Machine-learning estimates (not first-principles results)

With ML-r2SCAN, we obtain for Te0.63Si0.33Se0.04 glass (remark: a learned potential made the glass) a DC dielectric constant of 10.4.

With ML-r2SCAN+rVV10, we obtain for a (010)-oriented Sc2Te2Se surface (Fddd, orthorhombic) a surface energy per unit area of 0.52 J m-2.

Calculations on neutral V_Zr in ordered ZrGe0.5Si0.5 (Amm2, orthorhombic) (zirconium-rich environment) with ML-r2SCAN yield a defect formation enthalpy ΔHf of 3.12 eV.

With ML-r2SCAN, quasi-harmonic to first order, we obtain for Zr3BeP2 (zirconium beryllium phosphide) (Pnma, orthorhombic) a r²SCAN orientation-averaged coefficient of linear thermal expansion at 300 K of 7.7 10⁻⁶/K.

Calculations on monolayer α-In2Se3 (tetrahedral In down) on VSe2 with ML-r2SCAN+rVV10 with HSE06 band edges (remark: this method failed a lab check) yield an n-SBH of 1.12 eV.

With ML-r2SCAN, we obtain for amorphous In61Zn30Ga9 oxide (remark: a learned potential made the glass) a DC dielectric constant of 15.0.

With ML-r2SCAN+rVV10 with HSE06 band edges, we obtain for the cubic LaSb (100)/orthorhombic SrCO3 (100) contact (remark: this method failed a lab check) an n-SBH of 2.15 eV.

With ML-r2SCAN, we obtain for Mg2HfO4 (magnesium hafnium oxide) (Fd-3m, cubic) (temp. 300 K) an isotope-pure lattice thermal conductivity (LTC) of 19.7 W/(m K).

Calculations on Sc2Cd10Te10S3 (P-1, triclinic) with ML-HSE06 yield a predicted E_gap of 1.86 eV.

Calculations on a MnPt/a-ZrO2 gate stack with ML-r2SCAN (remark: a learned potential made the glass; this method failed a lab check) yield an effective work function of 4.60 eV.

With ML-r2SCAN, we obtain for La0.89Sr0.11Ox glass (remark: a learned potential made the glass) a DC dielectric constant of 24.7.

Calculations on the Ba-Ga-Mo-Ir compound Ba6Ga8Mo4Ir15 (Fmmm, orthorhombic) with ML-r2SCAN yield a K0 of 117 GPa.

With ML-r2SCAN+rVV10, we obtain for Ca3TeS2 (Cmc21) a K0 of 39.5 GPa.

Calculations on I-42d AgInSe2(110) on R-3m Ba3P2O8(0001) with ML-r2SCAN+rVV10 (remark: this method failed a lab check) yield a W_sep of 0.28 J m-2.

With ML-r2SCAN+rVV10, we obtain for a C15 YPt2 (100)/defect chalcopyrite ZnIn2Te4 (100) stack (remark: this method failed a lab check) a W_sep of 1.71 J m-2.

With ML-r2SCAN, we obtain for a (101)-oriented surface of Rh-Al compound Rh7Al3 (C2/m, monoclinic) an E_vac − EF of 4.84 eV.

With ML-r2SCAN+rVV10, we obtain for a neutral Te vacancy in CTe2 (P-3m1) (Te-rich) a defect formation enthalpy ΔHf of 0.53 eV.

Calculations on S and Mg on each other's sites in Mg2(SO4)S (Pna2_1, orthorhombic) (charge: 0) with ML-r2SCAN yield a total energy change on exchanging the positions of two nearby atoms of 3.96 eV.

Calculations on the Hg0.375Cd0.125Mg0.5Te–Mg0.4375Cd0.5625Te heterointerface (substrate: CdS0.375Te0.625(001)) with ML-HSE06 + SOC (remark: this method failed a lab check) yield a valence band offset of Hg0.375Cd0.125Mg0.5Te with respect to Cd0.5625Mg0.4375Te of 0.18 eV.

With ML-r2SCAN, we obtain for Zr2Ru5GeB2 (P4/mbm, tetragonal) a predicted E_gap of 0.00 eV.

With an ML model of the study of a defect (r2SCAN+rVV10, against HSE06's band edges), we obtain for As_i in Na-Li-La-Bi compound NaLi2LaBi2 (P-3m1, trigonal) (remark: further charges may be stable) a defect formation energy at mid-gap under the most favorable growth conditions of 2.14 eV.

Calculations on the Ni-Cd-Zn compound Ni3CdZn4 (I-42m, tetragonal) with ML-r2SCAN+rVV10 yield an E_f of -0.11 eV per atom.

With ML-HSE06 + SOC, we obtain for the In0.4375Ga0.5625As0.5625P0.4375–GaP0.1875As0.8125 heterointerface (substrate: GaAs(001)) (remark: this method failed a lab check) a conduction band offset of GaAs0.8125P0.1875 with respect to In0.4375Ga0.5625As0.5625P0.4375 of 0.21 eV.

Calculations on Ge3MoN4 (P6_3, hexagonal) with ML-HSE06 yield a predicted E_gap of 1.23 eV.